scandium tin selenide (Sc$_5$SnSe$_4$) (space group I4/m) | ML-r²SCAN | electron-phonon resistivity at 300 K 34.3 μΩ-cm
strontium copper aluminum germanide (SrCuAlGe$_2$) (space group I4/mmm) | ML-r²SCAN | electron-phonon resistivity at 300 K 26.7 μΩ-cm
copper germanide (Cu$_4$Ge) (space group Immm) | ML-r²SCAN | electron-phonon resistivity at 300 K 7.1 μΩ-cm
Ba2Ta14B7N8 (space group C2/c) | ML-r²SCAN | electron-phonon resistivity at 300 K 64 μΩ-cm
magnesium boride (Mg$_5$B$_2$) (space group C2/c) | ML-r²SCAN | electron-phonon resistivity at 300 K 22.1 μΩ-cm
Sc$_6$Te$_2$Se (space group C2/m) | ML-r²SCAN | electron-phonon resistivity at 300 K 80 μΩ-cm
Ta$_2$MnPt$_9$ intermetallic (space group P4/mmm) | ML-r²SCAN | electron-phonon resistivity at 300 K 26.6 μΩ-cm
Hf$_2$ScIn$_9$Pt$_6$Au (space group P4mm) | ML-r²SCAN | electron-phonon resistivity at 300 K 22.7 μΩ-cm
NH$_4$AgBr$_3$ (space group P-4m2) | ML-r²SCAN | electron-phonon resistivity at 300 K 34.8 μΩ-cm
RhIrZn2 (space group Fm-3m) | ML-r²SCAN | electron-phonon resistivity at 300 K 4.9 μΩ-cm
gallium nickel nitride (GaNi$_7$N$_2$) (space group P4/nmm) | ML-GGA-PBEsol | electron-phonon resistivity at 300 K 46.1 μΩ-cm
Ti4ZrN3 (space group Pm-3m) | ML-r²SCAN | electron-phonon resistivity at 300 K 39.8 μΩ-cm